ML estimates for real and hypothetical materials:

1L-InSe in contact with Ga(010) by ML-r2SCAN+rVV10 with HSE06 band edges (remark: this method failed a lab check) → electron barrier 0.28 eV
In0.6875Al0.3125P/MgS on Zn0.625Cd0.375Se(001) by ML-HSE06 + SOC (remark: this method failed a lab check) → electron barrier from the first layer into the second 0.40 eV
Mn dissolved in Rh at 400 K by ML-DFT (r2SCAN) → free energy of segregation to grain boundaries -0.14 eV
GaICl [C2/m] by ML-hybrid DFT (HSE06) → predicted band gap 3.17 eV
V9Fe6Mo10Ru5 [P3m1, no. 156], (11-20) surface by ML-DFT (r2SCAN) → surface energy 2.94 J/m2
TaCrP [Pnma, no. 62] by ML-r2SCAN, quasi-harmonic to first order → mean linear thermal expansion at 300 K by r2SCAN 7.1 10⁻⁶/K
Ba5Si3O11 [P-1, no. 2], O_i center by ML-hybrid DFT (HSE06) (remark: further charges may be stable) → transition level above valence band (+1/0) 0.71 eV
ZnTe(110) covered by Ti3Pt by ML-r2SCAN with HSE06 band edges (remark: this method failed a lab check) → electron barrier 0.89 eV